Surrogate-model predictions for possibly hypothetical materials (not simulated directly).

ML-r²SCAN predicts that trigonal As2Ti6V (P-3m1) has a ratio of bulk to shear moduli (K/G) of 2.51. ML-r²SCAN predicts that tetragonal BaIrMg2Zn (P4/mmm) has a ratio of bulk to shear moduli (K/G) of 2.49.